# Machine-learning estimates for possibly hypothetical materials (not first-principles results)

At the ML-HSE06 + spin-orbit coupling level, the Si/In0.3125Al0.5Ga0.1875As0.25P0.75 interface (substrate: GaP(001)) (remark: this method failed a lab check) shows a ΔEv (first layer relative to the second layer) of 0.12 eV.

At the ML-HSE06 + spin-orbit coupling level, the CdxMg1−xTe (x = 0.875)/In0.0625Al0.625Ga0.3125Sb interface (substrate: CdTe(001)) (remark: this method failed a lab check) shows a ΔEv (first layer relative to the second layer) of -0.71 eV.

According to ML-HSE06 + spin-orbit coupling, the HgxZn1−xSe (x = 0.125)/Si1−xGex (x = 0.875) interface (substrate: GaAs(001)) (remark: this method failed a lab check) has a ΔEv (first layer relative to the second layer) of -1.17 eV.

At the ML-HSE06 + spin-orbit coupling level, the InP/In0.1875Al0.8125As0.375P0.3125Sb0.3125 interface (substrate: GaAs0.5625Sb0.4375(001)) (remark: this method failed a lab check) shows a ΔEv (first layer relative to the second layer) of -0.34 eV.

At the ML-HSE06 + spin-orbit coupling level, the InN/InxAl1−xN (x = 0.125) interface (substrate: GaN(10−10)) (remark: this method failed a lab check) shows a ΔEv (first layer relative to the second layer) of 1.15 eV.

At the ML-HSE06 + spin-orbit coupling level, the GaSb/Al0.9375Ga0.0625As0.6875Sb0.3125 interface (substrate: ZnTe(001)) (remark: this method failed a lab check) shows a ΔEv (first layer relative to the second layer) of 0.67 eV.

At the ML-HSE06 + spin-orbit coupling level, the Al0.9375Ga0.0625As0.1875Sb0.8125/In0.8125Ga0.1875As0.75P0.25 interface (substrate: CdS0.125Se0.875(001)) (remark: this method failed a lab check) shows a ΔEv (first layer relative to the second layer) of 0.19 eV.

At the ML-HSE06 + spin-orbit coupling level, the Ge/Si0.375Ge0.59375Sn0.03125 interface (substrate: Ge(001)) (remark: this method failed a lab check) shows a ΔEv (first layer relative to the second layer) of 0.21 eV.

According to ML-HSE06 + spin-orbit coupling, the InxGa1−xAs (x = 0.5)/In0.25Al0.75As0.625P0.375 interface (substrate: InP(001)) (remark: this method failed a lab check) has a ΔEv (first layer relative to the second layer) of 0.39 eV.

According to ML-HSE06 + spin-orbit coupling, the In0.125Al0.125Ga0.75Sb/InxAl1−xAs (x = 0.875) interface (substrate: In0.9375Al0.0625As(001)) (remark: this method failed a lab check) has a ΔEv (first layer relative to the second layer) of 0.71 eV.

According to ML-HSE06 + spin-orbit coupling, the ZnxCd1−xS (x = 0.5625)/AlAs1−xSbx (x = 0.9375) interface (substrate: GaSb(001)) (remark: this method failed a lab check) has a ΔEv (first layer relative to the second layer) of -1.31 eV.

According to ML-HSE06 + spin-orbit coupling, Al0.125Ga0.875As0.4375Sb0.5625/MgS0.875Se0.125 on GaAs(001) (remark: this method failed a lab check) has a ΔEv (first layer relative to the second layer) of 2.54 eV.

At the ML-HSE06 + spin-orbit coupling level, the ZnSe1−xTex (x = 0.5625)/InP interface (substrate: InP(001)) (remark: this method failed a lab check) shows a ΔEv (first layer relative to the second layer) of 0.18 eV.

At the ML-HSE06 + spin-orbit coupling level, the In0.25Al0.1875Ga0.5625As/In0.375Ga0.625As0.5P0.5 interface (substrate: In0.5Al0.5As(001)) (remark: this method failed a lab check) shows a ΔEv (first layer relative to the second layer) of 0.05 eV.

At the ML-HSE06 + spin-orbit coupling level, the Ge1−xSnx (x = 0.0625)/InxGa1−xP (x = 0.6875) interface (substrate: Ge(001)) (remark: this method failed a lab check) shows a ΔEv (first layer relative to the second layer) of 1.03 eV.

According to ML-HSE06 + spin-orbit coupling, the In0.125Ga0.875As0.125Sb0.875/InAs interface (substrate: InAs(110)) (remark: this method failed a lab check) has a ΔEv (first layer relative to the second layer) of 0.59 eV.